These calculated values have been blurred a little, so none is exact

- gallium arsenide (GaAs), C-vacancy pair (CAs–VGa): approximate HSE06 hybrid DFT (remark: C_As–v_Ga can rearrange into a lower defect) transition level below conduction band (-1/-2) 0.24 eV
- molybdenite (molybdenum disulfide) (P63/mmc), C-vacancy pair (CS–VS): approximate HSE06 hybrid DFT transition level below conduction band (-1/-2) 0.01 eV
- o-hafnium oxide (Pca21), Sc-Si pair (ScHf–SiHf): approximate HSE06 hybrid DFT (remark: the host may rearrange around Sc_Hf–Si_Hf(+1); the host may rearrange around Sc_Hf–Si_Hf(+2)) transition level below conduction band (+2/+1) 5.39 eV
- cubic scandium oxide (Ia-3), Al-vacancy pair (AlSc–VO): approximate HSE06 hybrid DFT transition level below conduction band (+2/+1) 1.75 eV
- baddeleyite (zirconia), Cl-F pair (ClO–FO): approximate HSE06 hybrid DFT transition level below conduction band (+4/+2) 4.5 eV
- rhombohedral perovskite lanthanum aluminate, vacancy-H pair (V_La–H_i): approximate HSE06 hybrid DFT (remark: the host may rearrange around v_La–H_i(+1); the host may rearrange around v_La–H_i(0)) transition level below conduction band (+1/0) 5.22 eV
- alpha-quartz SiO2 (P3221), Al on Si's site next to interstitial F: approximate HSE06 hybrid DFT (remark: Al_Si–F_i(0) can rearrange into a lower defect; Al_Si–F_i can rearrange into a lower defect) transition level below conduction band (0/-1) 4.52 eV
- zircon-type ZrSiO4, P-vacancy pair (PSi–VO): approximate HSE06 hybrid DFT transition level below conduction band (+1/0) 1.1 eV
- silicon (Si), Zn-O pair (Zn_Si–O_i): approximate HSE06 hybrid DFT transition level below conduction band (-1/-2) 0.8 eV
- 4H-silicon carbide, Sc-Si pair (ScSi–SiC): approximate HSE06 hybrid DFT transition level below conduction band (+1/0) 2.1 eV
- magnesium oxide (MgO), B-H pair (B_Mg–H_i): approximate HSE06 hybrid DFT transition level below conduction band (+2/0) 3.17 eV
- ceria (CeO2) (Fm-3m), Sc on Ce's site next to a vacancy of O: approximate HSE06 hybrid DFT transition level below conduction band (+2/+1) 2.86 eV
- α-alumina, Ca-Si pair (CaAl–SiAl): approximate HSE06 hybrid DFT transition level below conduction band (+1/0) 7.7 eV